# ML estimates for real and hypothetical materials

Calculations on tetragonal AgGaSe₂(103) with a delafossite PtCoO₂(0001) overlayer, coincidence cell 2 with ML-r²SCAN+rVV10 (remark: this method failed a lab check) yield an ideal work of separation of 3.13 J m-2. With ML-r²SCAN+rVV10, we obtain for Pb2CdTeO6 [P21/c] a shear elastic modulus of 40.0 GPa. Calculations on strontium-site sodium in tetragonal O₁₀Sn₃Sr₄ [I4/mmm] (in the growth that favours it most) with ML-r²SCAN with HSE06 band edges (remark: further charges may be stable) yield a midgap formation energy of 0.61 eV. Calculations on trigonal Al₃Fe₄Ge₉Mn₈Y₆ [P3m1] with ML-r²SCAN yield a formation energy per atom of -0.48 eV/atom.